Estimates, from a fitted model

Columns: ML-estimated band gap [electron volts]; ML-estimated fusion temperature [K]; ML-estimated coefficient of thermal expansion [ppm/K]; ML-estimated bulk modulus K [GPa]; ML-estimated volume per atom V₀ [Å³ per atom]
YIn2Bi3Te3Se6 = 0.65 1100 13 37.9 29
Sb0.61Bi0.39SeI = 1.5 760 23 22.5 32
H4Pb3C4I4O4 = 3.1 650 23 20.2 19.6
PbTe0.95Tb0.05 = 0.36 1200 20 41.1 33
Pb0.69Sr0.31Se = 1.2 1300 18 47.1 29
CsPbI1.6Br1.4 = 2.1 770 32 13.6 42
O0.97H0.03 = 3.4 190 35 6.3 13.5
SnP2S7 = 2.4 770 17 15.8 25
Ag7SbSe6 = 0.77 930 19 43.0 23
Cs2Sn3ZnS8 = 2.8 1000 18 21.7 29
GaAs0.74P0.26 = 1.7 1400 6.2 78 22
Fe1.906P0.0509V0.0057O3 = 2.2 1700 10 201 10.3
Bi2Os2S7 = 0.39 1200 11 61 20
Sr2Ba6Al10B12O41 = 5.7 1700 7.5 76 14.1
Cd3HgS4 = 1.8 1400 3.1 59 25
Li2GeSeS6 [R3] = 2.4 710 21 25.1 21
Zn0.25Cd2.75N2 = 0.69 1200 13 113 15.1
YInTe3 = 1.0 1200 12 26.3 34
Ce(KSe)3 = 2.2 1300 22 23.4 34
K8Cd8Si3Sn3P16 = 1.7 1100 17 37.0 25
Cd0.8982Mn0.0278Al0.066Te1.008 = 1.7 1200 6.0 40.7 33
EuCuPSe4 = 1.8 1000 14 35.2 25
MgSnP2 = 1.9 1200 4.6 63 25
Ca2Zn(HSeO3)2(SeO3)2 = 5.0 860 20 39.7 13.6
Si0.8Sn0.2 = 0.79 1200 3.2 82 22
Ba3Ga0.02In1.98P4S16 = 3.1 1200 14 28.1 25
Sr8.007Ge2.0021Si0.0409Bi7.949Se24 = 0.71 1200 16 41.0 28
CsSn0.51Ge0.49Br3 = 2.0 700 28 16.9 37
ZnHg3S1.8O0.2Cl4 = 2.6 690 23 27.2 26
Bi2Mo0.97W0.03O6 = 2.5 1200 7.1 52 13.7
Fe1.6Zn0.4AlO4 = 2.1 1800 7.5 189 10.2
Zn1.6Be0.4SiO4 = 5.8 1800 3.0 140 11.7